| crystal | method | remark | conduction band step from the first layer to the second layer [eV] |
|---|---|---|---|
| In0.375Ga0.625As0.4375P0.5625/ZnS0.4375Se0.5625 on InP(001) | ML-HSE06 with spin–orbit coupling | this method failed a lab check | 0.33 |
| Ge0.90625Sn0.09375/Si0.6875Ge0.1875Sn0.125, strained to Ge (001) | ML-HSE06 with spin–orbit coupling | this method failed a lab check | -0.27 |
| In0.5Al0.5As0.375Sb0.625/Al0.5Ga0.5As0.5625P0.4375, strained to In0.875Al0.125As (001) | ML-HSE06 with spin–orbit coupling | this method failed a lab check | -0.36 |
| In0.25Ga0.75As/In0.8125Al0.1875As0.9375Sb0.0625, strained to InP (001) | ML-HSE06 with spin–orbit coupling | this method failed a lab check | 0.02 |